These calculated values have been blurred a little, so none is exact

- bixbyite In2O3 in Ia-3, F on O's site next to a vacancy of O: approximate HSE06 binding energy for F_O(+1) + v_O(+1) → F_O–v_O(+2) 0.12 eV
- α-quartz SiO2, 1NN complex of Al at a site normally held by Si with one S atom in place of a host O atom: approximate HSE06 (remark: Al_Si–S_O(+3) may not be converged; S_O(+2) may not be converged; the host may rearrange around S_O(+2)) binding energy (positive if they attract) (Fermi level at the valence band's top) 3.83 eV